Compound & Symmetry & System & Functional & Remark & Result \\
\hline
Al$_{9}$Cu$_{2}$Rh$_{12}$W$_{8}$ & Pc, no. 7 & - & ML-DFT (PBEsol) & - & resistivity ρ at 300 K 31 μΩ·cm \\
CsLiMgS2 & I-4m2 & Li on S's site & ML-r²SCAN with HSE06 band edges & further charges may be stable & transition level ε(0/−) measured from the VBM 3.8 eV \\
MnCd$_{2}$Ag$_{4}$Sb$_{2}$ & P2/m, no. 10 & - & ML-DFT (r2SCAN) & - & formation enthalpy 0.0 eV/atom \\
BaAgSb & P63/mmc & N on Sb's site, in the growth that favours it most & ML-r²SCAN+rVV10 with HSE06 band edges & further charges may be stable & ΔH$_{f}$ (E$_{F}$ = E$_{VBM}$ + E$_{g}$/2) 2.8 eV \\